Machine-learning estimates, not calculations

ML-estimated HSE06 hybrid DFT run on zinc oxide, Ti_i diffusion, triply positive finished: migration barrier = 1.32 eV
ML-predicted r2SCAN meta-GGA run on InGaAs2 (space group P-4m2), Ti_i diffusion, ordered zinc-blende, singly positive finished: migration barrier = 0.96 eV
ML-predicted r2SCAN meta-GGA run on hafnium silicate (space group I4_1/amd), interstitial vanadium diffusion, zircon-type, triply positive finished: migration barrier = 0.77 eV
ML-r2SCAN meta-GGA run on gold, vacancy-mediated In diffusion on the Au sublattice finished: migration barrier = 0.86 eV
ML-predicted HSE06 hybrid DFT run on aluminum oxide (space group R-3c), C_i diffusion, corundum, net charge 0 finished: migration barrier = 2.8 eV
estimated r2SCAN meta-GGA run on zinc sulphide (space group F-43m), Ga_i diffusion, zinc-blende, singly positive finished: migration barrier = 1 eV
surrogate r2SCAN meta-GGA run on silica (space group P3_221), vacancy-mediated Te diffusion on the O sublattice, α-quartz, doubly positive finished: migration barrier = 4.03 eV
ML-estimated r2SCAN meta-GGA run on GeO2 (space group P3121), S migration by the interstitial mechanism, α-quartz, charge -2 finished: migration barrier = 0.46 eV
ML-HSE06 hybrid DFT run on boron arsenide (space group F-43m), Ti_i diffusion, zinc-blende, doubly positive finished: migration barrier = 2.7 eV
ML-r2SCAN meta-GGA run on STO (space group I4/mcm), vacancy-mediated F diffusion on the O sublattice, tetragonal, singly positive finished: migration barrier = 1.74 eV
surrogate r2SCAN meta-GGA run on gallium phosphide, Na_i diffusion, singly positive finished: migration barrier = 1.02 eV
ML-estimated HSE06 hybrid DFT run on aluminum nitride, vacancy-mediated C diffusion on the N sublattice, doubly negative finished: migration barrier = 4.85 eV
estimated r2SCAN meta-GGA run on hafnia (space group Pca2_1), Lu_i diffusion, polar orthorhombic, triply positive finished: migration barrier = 2.49 eV
estimated r2SCAN meta-GGA run on zirconium dioxide (space group P2_1/c), Ta_i diffusion, monoclinic, net charge +4 finished: migration barrier = 2.28 eV
estimated HSE06 hybrid DFT run on SnO2 (space group P42/mnm), Fe migration by the interstitial mechanism, rutile, charge +3 finished: migration barrier = 0.53 eV
estimated r2SCAN meta-GGA run on beryllium oxide (space group P6_3mc), P_i diffusion, wurtzite, singly positive finished: migration barrier = 1.55 eV